Surrogate-model predictions

Q: What does ML-HSE06 give for a Zr_Al substitution paired with a Mn atom at an interstitial site in α-Al2O3?
A: The energy released by the reaction Zr_Al(+1) + Mn_i(+1) → Zr_Al–Mn_i(+2) is 0.01 eV.

Task: estimate the estimated HSE06 result for a complex of a N_O substitution and sulfur at an oxygen site in rutile SnO2 (space group P42/mnm).
Answer: binding energy (positive if they attract) (N_O(0) + S_O(+1) → N_O–S_O(+1)) 1.35 eV

Task: estimate the surrogate HSE06 result for the nearest-neighbour configuration of one Li atom in an interstitial position and Cl substituting for C in 3C-SiC.
Answer: association energy for Cl_C(+1) + Li_i(+1) + 2 e⁻ → Cl_C–Li_i(0) 0.38 eV

Q: What does ML-estimated HSE06 give for the S_O substitutional defect with substitutional Re on the Hf site as its nearest neighbour in HfO2 (space group Pca21)?
A: The charge-conserving binding energy for Re_Hf(-3) + S_O(0) → Re_Hf–S_O(-3) is 1.18 eV.